Calculated results with some random noise added

{"compound": "zinc-blende ZnTe", "system": "N_Te-N_Te pair", "method": "approximate HSE06", "remark": "the host may rearrange around N_Te–N_Te(+2)", "transition level below conduction band (+2/-2) [eV]": 1.47}
{"compound": "m-HfO2", "system": "Ti in place of one Hf atom next to Y on the Hf site", "method": "approximate HSE06", "remark": "the host may rearrange around Ti_Hf–Y_Hf(+1)", "transition level below conduction band (+1/0) [eV]": 5.82}
{"compound": "α-Al2O3", "system": "La at an Al site beside C replacing an Al atom", "method": "approximate HSE06", "distance of the +1/0 level below the conduction band [eV]": 3.67}
{"compound": "wurtzite GaN", "space_group": "P63mc", "system": "P-on-N substitution adjacent to C on the Ga sublattice", "method": "approximate HSE06", "remark": "C_Ga–P_N(+5) may not be converged; C_Ga–P_N(+1) can rearrange into a lower defect; C_Ga–P_N can rearrange into a lower defect", "charge transition level (+5/+1) below the conduction band minimum [eV]": 2.8}
{"compound": "cubic BN", "system": "Be on B's site next to a vacancy of N", "method": "approximate HSE06", "CBM-referenced depth of ε(+1/0) [eV]": 4.75}